Estimates for ideal, clean interfaces

* Fm-3m HoAs(100) on R-3m RbLuSe2(11-20): ML-predicted r²SCAN+rVV10 (remark: this method failed a lab check: work of separation) work of separation 0.68 J/m²
* hexagonal Tb(0001)/cubic Rb₂O(111): ML-predicted r²SCAN+rVV10 (remark: this method failed a lab check: work of separation) work of separation 0.87 J/m²
* trigonal MgCl₂(0001)/rhombohedral KErTe₂(10-14): ML-predicted r²SCAN+rVV10 work of separation 0.19 J/m²
* hexagonal YSi₂(10-11)/cubic ErMg(100): ML-predicted r²SCAN+rVV10 work of separation 2.49 J/m²